These notes report only estimates from a machine-learned model of what the named methods would give, not calculations or measurements. Some random noise has been added.

As for a gold interstitial complexed with a scandium interstitial (Au(i)–Sc(i)) in alpha-quartz silica, the association energy (isolated defects minus complex) for neutral defects with surrogate HSE06 comes out at 3.1 eV.
Within the surrogate HSE06 approximation, the binding energy (positive if they attract) (between neutral defects) for the B_Si–Cu_Ge pair in zinc blende SiGe (an ordered alloy) takes the value about 0.2 eV.
Our surrogate HSE06 estimate of the E_bind (neutral defects, energy released on pairing) for a P dopant on a Ge site next to a S dopant on a Ge site (P_Ge–S_Ge) in zinc blende SiGe (ordered alloy) is about 0.49 eV.
If surrogate HSE06 is used for the complex formed when one zinc atom in an interstitial position joins a cluster of one As substituted next to a vacancy in diamond-cubic germanium (Fd-3m) (remark: all defects neutral), the resulting binding energy of the added interstitial is about 4.5 eV.
Using surrogate r²SCAN, we find that the segregation energy for magnesium substituting for Si located at the Si(001)/ScNiGa2 boundary (remark: an idealized interface) is -2.76 eV.
In the case of Y(0001) bonded to TaN(10-11) (ε-TaN structure) with nitrogen at 0.58 monolayer coverage in between (remark: not checked against measurements), the relaxed work of adhesion from surrogate r²SCAN is 2.3 J m⁻².
Turning to the interface between Sr(111) and N-terminated Ta2N(-12-11) (ε-Fe2N type) containing 4.9e14 sulfur atoms per square centimetre (remark: this method has passed no lab check, and failed one on pairs that react), the surrogate r²SCAN+rVV10 separation energy per unit area (after relaxation, impurity kept on the side that minimizes the energy) amounts to 1.3 J m⁻².
For a system consisting of beryllium at a site normally held by Si at the boundary between Si(001) and a film of ZrGe (remark: an idealized interface), the surrogate r²SCAN bulk-to-interface transfer energy (dopant energy at the best interface site minus that in the semiconductor) is about -1.99 eV.
At the surrogate r²SCAN level, the minimum segregation energy (interface minus semiconductor interior, at the most favourable site) for interstitial lithium in the interfacial region of Mo3Ge/Ge(110) (remark: an idealized interface) is -1.0 eV.
At the surrogate r²SCAN level, the interfacial dopant segregation energy for a single hydrogen interstitial placed at the Er (hcp)-on-Si(001) interface (remark: an idealized interface) is about -2.66 eV.
This section concerns a film of In(101) on TiSi-terminated Ti5Si3(10-11) (Mn5Si3 type) with sulfur at an areal density of 5.7 nm^-2 at the interface (remark: this method has passed no lab check, and failed one on pairs that react), whose relaxed film-substrate work of separation in surrogate r²SCAN+rVV10 is about 0.9 J m⁻².
